Properties predicted by machine learning for known or invented materials (not calculations)

crystal & method & valence offset (film less substrate) [eV] \\
\hline
Ge$_2$ON$_2$(110) with a V$_2$O$_5$(001) overlayer & ML-r2SCAN+rVV10 with HSE06 band edges & -1.45 \\
R-3m BaGeF6(01-12) on C2/m As2Te3(201) & ML-r2SCAN+rVV10 with HSE06 band edges & -5.54 \\
Cmcm Ta3N5(110) on Pnma CuSbS2(001) & ML-r2SCAN+rVV10 with HSE06 band edges & -0.75 \\
ScVO$_4$(110) with a Zr$_3$GeO$_8$(001) overlayer & ML-r2SCAN+rVV10 with HSE06 band edges & 0.01 \\
In$_2$O$_3$(110) with a SrTe(100) overlayer & ML-r2SCAN+rVV10 with HSE06 band edges & 2.40 \\
NaI(100) with a cubic ZrO$_2$(110) overlayer & ML-r2SCAN+rVV10 with HSE06 band edges & -1.27 \\
TiS$_2$(0001) with a Rb$_2$Se$_3$(010) overlayer & ML-r2SCAN+rVV10 with HSE06 band edges & -0.26 \\
P-4m2 Si3Ge(110) [diamond structure (100)] on Fd-3m Ge(110), fit 3 & ML-r2SCAN+rVV10 with HSE06 band edges & -0.53 \\
Fm-3m K2SiF6(111) on P-31m CaSb2O6(10-11) & ML-r2SCAN+rVV10 with HSE06 band edges & -1.83 \\
InF$_3$(10$\bar{1}$4) with an AlAs(100) overlayer & ML-r2SCAN+rVV10 with HSE06 band edges & 5.19 \\
Si(111) with a Sr$_2$GeSe$_4$(100) overlayer, lattice match 3 & ML-r2SCAN+rVV10 with HSE06 band edges & -1.55 \\
BaSrTi$_2$O$_6$(110) [perovskite (100)] with a tetragonal BaTiO$_3$(110) overlayer & ML-r2SCAN+rVV10 with HSE06 band edges & -0.20 \\